Machine-learning estimates, not calculations

With ML-estimated HSE06, we obtain for interstitial Na adjacent to In on the Hf sublattice in baddeleyite-type HfO2 (remark: shallow levels aren't counted) a location of ε(0/-2) above the valence band edge of 5.57 eV.